NpAl₃Fe₃Pt₃ (#146) by ML-r²SCAN, quasi-harmonic to first order => r²SCAN orientation-averaged coefficient of linear thermal expansion at 300 K 10 ppm/K
MnAl₃ReSi (#65) by ML-DFT (r2SCAN) => formation energy from the elements -0.3 eV atom⁻¹
GdB2 on In2AsP(001) by ML-r²SCAN with HSE06 band edges (remark: this method failed a lab check; 4f levels left out) => Schottky barrier height for electrons -0.2 eV
Sr₄(GeN₂)N₂ (#62) by ML-hybrid DFT (HSE06) => high-frequency dielectric constant 5.2
Cu₂O(110)/SiO₂(101) [I4̄2d] heterojunction by ML-r²SCAN+rVV10 with HSE06 band edges => VBO (Cu₂O − SiO₂) 3.9 eV
C₁₈H₁₂N₄O₄ (#2) by ML-r²SCAN+rVV10 => formation energy from the elements -0.1 eV atom⁻¹
Ti₂N/Si(110), with interfacial Te by ML-DFT (r2SCAN) => interfacial energy 1.0 J/m2
Ta(110) deposited on BaWO₄(101) (scheelite structure) by ML-r²SCAN+rVV10 (remark: this method failed a lab check) => ideal work of separation 0.9 J/m2